Estimates for ideal, clean interfaces

formula	method	remark	result
Pd(111) on Ti-ended Ti3AlC2(0001) (312 MAX structure)	ML-predicted r2SCAN+rVV10	this method has passed no lab check, and failed one on pairs that react	interfacial cleavage energy 5.59 J m-2
Co2B(110) (I4/mcm) on top of LaCd(110) (Pm-3m)	ML-predicted r2SCAN+rVV10	-	work of separation (WoS) 3.55 J m-2